Calculated results with some random noise added

monoclinic HfO2 [P21/c], Sr occupying one Hf site paired with the Nb-on-Hf substitution at nearest-neighbour distance by approximate HSE06 => pair binding energy at total charge -3 -0.13 eV
α-quartz SiO2, V_Si defect and interstitial Li on neighbouring sites by approximate HSE06 (remark: the host may rearrange around v_Si–Li_i(-1)) => binding energy for E_F pinned at mid-gap 3.42 eV
sinoite (Si2N2O), P_Si-P_Si complex by approximate HSE06 => binding energy (positive if they attract) (between neutral defects) 3.09 eV
β-Ga2O3 [C2/m], N-on-O substitution directly beside one Zn atom in place of a host Ga atom by approximate HSE06 => binding energy in the neutral charge state 1.2 eV
silicon, single F interstitial immediately neighbouring the Bi_Si substitutional defect by approximate HSE06 => complex binding energy with E_F at the valence band's top -0.19 eV
fluorite CaF2, F at an interstitial site next to an interstitial H atom by approximate HSE06 => binding energy (positive if they attract) (F_i(0) + H_i(+1) → F_i–H_i(+1)) 0.09 eV
HfZrO4 [Pc], substitutional Sc on the Hf sublattice next to a V_O vacancy, an ordered alloy by approximate HSE06 (remark: the host may rearrange around Sc_Hf(+1)) => complex binding energy with E_F at the host's own trapped hole's level 0.52 eV
bixbyite In2O3, complex of a zinc atom occupying an indium site and zirconium substituting for indium by approximate HSE06 => binding energy of the complex formed via Zn_In(0) + Zr_In(+1) → Zn_In–Zr_In(+1) 0.3 eV
w-AlN, first-neighbour pair formed by a single Ca atom replacing Al and one Ca atom in place of a host Al atom by approximate HSE06 => binding energy of the pair in charge state -1 -0.02 eV
4H-SiC, 1NN complex of one Si atom in place of a host C atom with the B_C substitutional defect by approximate HSE06 => binding energy (positive if they attract) (between neutral defects) 0.57 eV
wurtzite ZnO, nearest-neighbour configuration of the V_O defect and a single S atom replacing O by approximate HSE06 (remark: the host may rearrange around S_O(+2)) => binding energy at E_F = the valence band's top -0.03 eV
α-GaN, Sc on Ga's site next to Zn on Ga's site by approximate HSE06 => complex binding energy for total charge -1 -0.17 eV
c-BN, carbon atom occupying a boron site paired with silicon at a boron site by approximate HSE06 => E_B (neutral) 2.86 eV
zinc-blende AlAs [F-43m], one C atom in place of a host As atom as a nearest neighbour of O on the As sublattice by approximate HSE06 => binding energy (attraction positive) for C_As(-1) + O_As(-1) → C_As–O_As(-2) -0.05 eV
bixbyite Y2O3, vacancy left by a missing O atom adjacent to an interstitial H atom by approximate HSE06 => binding energy (positive if they attract) (v_O(0) + H_i(-1) → v_O–H_i(-1)) 0.18 eV
zinc-blende InP, cadmium in place of one indium atom beside substitutional cadmium on the indium sublattice by approximate HSE06 => pair binding energy at total charge -2 -0.44 eV
2H-MoS2 [P63/mmc], complex of the Mo monovacancy and the V_Mo defect at nearest-neighbour separation by approximate HSE06 (remark: v_Mo–v_Mo can rearrange into a lower defect) => complex binding energy for total charge -2 1.99 eV
zinc-blende BAs, nearest-neighbor pair of a missing As atom and Si substituting for As by approximate HSE06 (remark: Si_As–v_As(0) can rearrange into a lower defect; v_As(0) can rearrange into a lower defect) => E_B (neutral) 1.82 eV
alpha-Al2O3 [R-3c], Ga on Al's site next to Ge on Al's site by approximate HSE06 (remark: some electrons of Ga_Al–Ge_Al(-3) may be the host's own; some electrons of Ga_Al(-2) may be the host's own; some electrons of Ge_Al(-3) may be the host's own) => equilibrium binding energy at the conduction band's bottom -1.18 eV